Approximate values: calculated results with some random noise added.

The approximate DFT-HSE06 value of the binding energy (positive if they attract) (Pt_Si(0) + Te_Si(+2) → Pt_Si–Te_Si(+2)) for Pt on Si's site next to Te on Si's site in diamond cubic Si (Fd-3m) is about 1.0 eV.
Approximate DFT-HSE06 binding energy (positive if they attract) (Fermi level at mid-gap) for Al replacing Zn adjacent to Cl replacing O in wurtzite ZnO: -0.86 eV.
This section concerns F on O's site next to interstitial H in monoclinic ZrO2 (P21/c), whose binding energy (positive if they attract) (Fermi level at mid-gap) in approximate DFT-HSE06 is about -0.10 eV.
For Ca replacing Al adjacent to Zr replacing Al in 2H-AlN, we find the approximate DFT-HSE06 binding energy (positive if they attract) (Ca_Al(0) + Zr_Al(+1) → Ca_Al–Zr_Al(+1)) to be 0.36 eV.
The approximate DFT-r2SCAN value of the binding energy (positive if they attract) (Re_W(+1) + v_W(-2) → Re_W–v_W(-1)) for Re on W's site next to a vacancy of W in 2H-WS2 (P63/mmc) (remark: the donor level of Re_W is probably too deep) is 1.3 eV.
The approximate PBE0 value of the binding energy (positive if they attract) (Ti_Hf(0) + Y_Hf(-1) → Ti_Hf–Y_Hf(-1)) for Ti replacing Hf adjacent to Y replacing Hf in HfSiO4 (I41/amd, no. 141) is about -0.01 eV.
If you need the binding energy (positive if they attract) (C_N(+1) + Li_Al(+1) → C_N–Li_Al(+2)) for C replacing N adjacent to Li replacing Al in 2H-AlN (remark: C_N–Li_Al(+2) has rearranged away from the named sites; C_N–Li_Al can rearrange into a lower defect), approximate DFT-HSE06 gives about 4.47 eV.
For reference, the approximate DFT-HSE06 binding energy (positive if they attract) (Fermi level at the valence band's top) for Sn replacing Zn adjacent to a vacancy on the Zn sublattice in wurtzite ZnO is 0.40 eV.
With approximate DFT-r2SCAN, the binding energy (positive if they attract) (S_C(0) + S_C(0) → S_C–S_C(0)) for S replacing C adjacent to S replacing C in 4H-SiC is about -0.23 eV.
Within the approximate DFT-r2SCAN approximation, the binding energy (positive if they attract) (Al_Ti(+1) + Nb_Ti(+1) → Al_Ti–Nb_Ti(+2)) for Al replacing Ti adjacent to Nb replacing Ti in anatase TiO2 (remark: the host may rearrange around Al_Ti–Nb_Ti(+2); the host may rearrange around Al_Ti(+1)) takes the value about 0.09 eV.
The table lists the approximate DFT-r2SCAN binding energy (positive if they attract) (Cu_Zn(0) + v_O(+1) → Cu_Zn–v_O(+1)) for Cu replacing Zn adjacent to a vacancy on the O sublattice in wurtzite ZnO as about 0.8 eV.
We report the approximate DFT-r2SCAN binding energy (positive if they attract) (Ga_Hf(-1) + N_O(+2) → Ga_Hf–N_O(+1)) for Ga replacing Hf adjacent to N replacing O in HfZrO4 (Pc, no. 7, an ordered alloy) as 1.52 eV.
Result for Mg replacing Si adjacent to an interstitial Li atom in low quartz (SiO2), approximate DFT-HSE06 level, binding energy (positive if they attract) (Fermi level at mid-gap): about 2.9 eV.
